Surrogate-model predictions

ML-estimated HSE06 gives the first-neighbour pair formed by Ag at a site normally held by Si and B occupying one Si site in diamond cubic Si a pair binding energy at total charge -1 of 0.27 eV.
ML-predicted HSE06 gives C on N's site next to Te on N's site in β-Si3N4 a binding energy of the pair in charge state +3 of 0.25 eV.